At the ML-r²SCAN level, Sc4AlSr3 (space group Pmm2) shows a product of resistivity and mean free path of 44.9 ×10⁻¹⁶ Ω m².
At the ML-r²SCAN level, Hf$_2$NiMnO$_6$ (space group P2$_1$/c) shows an energy change from FM to the most stable non-FM ordering of -27 meV per magnetic atom.
According to ML-r²SCAN, La$_2$Fe$_2$Ni$_2$Ge$_4$Pd (space group Cmcm) has a transverse elastic wave velocity v$_t$ of 2.61 km s⁻¹.
According to ML-r²SCAN, Y$_{13}$Mn$_9$Si$_8$Ge$_6$ (space group P4/mnc) has a real part of the relative permittivity at 633 nm of 6.1.
At the ML-r²SCAN level, Sr$_2$Zn$_7$Se (space group P$\bar{4}$m2) shows a minimum reflectance of the dip of 47.4 %.
At the ML-GGA-PBEsol level, LiEu$_2$Ge$_3$ (space group Pnnm) shows an E of 84 GPa.
At the ML-r²SCAN level, Mn$_3$Ru$_2$PtIn$_3$ (space group P$\bar{6}$2m) shows a visible light transmission (VLT) through a 10 nm film of 26.2 %.
At the ML-r²SCAN level, V$_6$CP$_2$ (space group Pnma) shows an elastic stiffness constant C$_{33}$ of 396 GPa.